Estimated by a model fitted to DFT

| compound | space group | system | method | remark | transition level above valence band (+1/0) [eV] |
|---|---|---|---|---|---|
| monoclinic hafnium dioxide | P21/c | Ag–Be defect pair (Ag(Hf)–Be(i)) | estimated HSE06 hybrid DFT | shallow levels aren't counted | 1.07 |